Machine-learning estimates, not calculations

[ML-HSE06 hybrid DFT] wurtzite AlN (space group P63mc), Cl on N's site next to Nb on Al's site: binding energy (positive if they attract) (Cl_N(+2) + Nb_Al(+2) → Cl_N–Nb_Al(+4)) = -1.77 eV
[ML-HSE06 hybrid DFT] m-HfO2, Zr_Hf–Nb_Hf complex: binding energy (positive if they attract) (Fermi level at the conduction band's bottom) = -0.09 eV
[ML-HSE06 hybrid DFT] α-Al2O3 (space group R-3c), Be on Al's site next to Cl on O's site: binding energy (positive if they attract) (Fermi level at mid-gap) = 1.54 eV
[surrogate HSE06 hybrid DFT] 4H-SiC, C_i–Bi_Si complex: binding energy (positive if they attract) (Bi_Si(-1) + C_i(-1) → Bi_Si–C_i(-2)) = 0.7 eV
[estimated HSE06 hybrid DFT] BN (space group F-43m), Cl_i–O_N complex: binding energy (positive if they attract) (between neutral defects) = 3.75 eV
[estimated HSE06 hybrid DFT] GaAs, Cu_i–Mg_Ga complex: binding energy (positive if they attract) (Fermi level at the conduction band's bottom) = 0.5 eV
[ML-predicted HSE06 hybrid DFT] ordered Hf0.5Zr0.5O2 (space group Pc), C_i–Na_Hf complex, ordered alloy phase: binding energy (positive if they attract) (Na_Hf(-3) + C_i(+1) → Na_Hf–C_i(-2)) = 1.35 eV
[ML-HSE06 hybrid DFT] bixbyite In2O3 (space group Ia-3), Fe_i–F_O complex: binding energy (positive if they attract) (Fermi level at the conduction band's bottom) = 0.14 eV